Rough figures, taken from calculations and perturbed at random.

In approximate DFT-HSE06, the pairing energy (neutral pair from neutral constituents, energy released on pairing) associated with the N_O-Cl_O complex in monoclinic ZrO2 (P21/c) is 4.7 eV.
Approximate DFT-HSE06 pairing energy (neutral pair from neutral constituents, energy released on pairing) for the V_Zn-N_O complex in wurtzite ZnO (remark: N_O–v_Zn can rearrange into a lower defect): 2.75 eV.
With the approximate DFT-HSE06 functional, the pairing energy (neutral pair from neutral constituents, energy released on pairing) for Al on Ti's site next to Nb on Ti's site in tetragonal SrTiO3 (I4/mcm) (remark: sensitive to the host's soft mode; the perfect host can distort, which the reference lacks) works out to 3.53 eV.
Next is the V_O-Nb_Hf complex in monoclinic HfO2, where approximate DFT-HSE06 puts the pairing energy (neutral pair from neutral constituents, energy released on pairing) at about 0.4 eV.
Turning to the La_Zr-Cl_O complex in monoclinic ZrO2 (P21/c), the approximate DFT-HSE06 pairing energy (neutral pair from neutral constituents, energy released on pairing) amounts to about 5.0 eV.
For the pairing energy (neutral pair from neutral constituents, energy released on pairing) of P on S's site next to Se on S's site in 2H-MoS2 (P63/mmc) (remark: P_S–Se_S(-1) has its parts in two layers), approximate DFT-HSE06 yields about -0.4 eV.
